Surrogate-model predictions

ML-predicted r2SCAN+rVV10 gives layered antiperovskite Na4OI2 (001) on top of cubic Ca3SnO (110) a work of separation of 0.31 J/m².
ML-predicted r2SCAN+rVV10 predicts that Pm-3m MgPd(110) on F-43m GaSb(111)A (remark: this method failed a lab check: work of separation) has a work of separation of 1.37 J/m².
ML-predicted r2SCAN+rVV10 gives B20 PdGa (100) on top of monoclinic TiS3 (10-1) (remark: this method failed a lab check: work of separation) a work of separation of 0.85 J/m².
ML-predicted r2SCAN+rVV10 predicts that fcc Al (111) on top of γ′-Cu3Al (001) has a work of separation of 2.69 J/m².
ML-predicted r2SCAN+rVV10 predicts that cubic Cu3TaSe4 (110) on top of tetragonal Si3Ge (112) [diamond structure (110)] has a work of separation of 1.03 J/m².
ML-predicted r2SCAN+rVV10 gives bcc V (100) on top of orthorhombic FeB (110) a work of separation of 5.06 J/m².
ML-predicted r2SCAN+rVV10 gives hexagonal Pt2Si3 (0001) on top of cubic Ir (110) a work of separation of 4.62 J/m².
ML-predicted r2SCAN+rVV10 predicts that orthorhombic YSi (001) on top of cubic LiBr (100) (remark: this method failed a lab check: work of separation) has a work of separation of 0.55 J/m².
ML-predicted r2SCAN+rVV10 gives bcc W (110) on top of orthorhombic Fe3Al2Si4 (021) a work of separation of 4.73 J/m².
ML-predicted r2SCAN+rVV10 predicts that body-centered tetragonal In (101) on top of monoclinic LaNbO4 (110) (remark: this method failed a lab check: work of separation) has a work of separation of 0.62 J/m².
ML-predicted r2SCAN+rVV10 predicts that tetragonal TaO2 (101) on top of orthorhombic OsP2 (010) (remark: this method failed a lab check: work of separation) has a work of separation of 2.51 J/m².
ML-predicted r2SCAN+rVV10 predicts that hexagonal Ti5Si3 (0001) on top of CsCl-type SmRh (111) has a work of separation of 3.73 J/m².
ML-predicted r2SCAN+rVV10 gives cubic Laves phase PrPt2 (100) on top of orthorhombic IrGe (011) a work of separation of 3.17 J/m².
ML-predicted r2SCAN+rVV10 predicts that cubic ZnSe (110) on top of cubic ScPtSb (110) has a work of separation of 0.89 J/m².
ML-predicted r2SCAN+rVV10 predicts that Fd-3m LaRu2(100) on R-3m KLaO2(10-14) (remark: this method failed a lab check: work of separation) has a work of separation of 1.63 J/m².
ML-predicted r2SCAN+rVV10 gives bcc Ta (111) on top of MAX-phase Ti2AlN (0001) a work of separation of 4.31 J/m².